Task: estimate the ML-HSE06 + SOC result for SiSn (Sn fraction 0.0625)/GaAs0.3125P0.4375Sb0.25, pseudomorphic on Si(001) (remark: this method failed a lab check).
Answer: conduction band lineup (GaAs0.3125P0.4375Sb0.25 measured from Si0.9375Sn0.0625) 0.47 eV